These calculated values have been blurred a little, so none is exact

With approximate HSE06 hybrid DFT, we obtain for O incorporated on the N sublattice paired with the N self-interstitial (O_N–N_i) in wurtzite aluminium nitride a binding energy (isolated defects minus complex) for neutral pair from neutral constituents of 3.65 eV.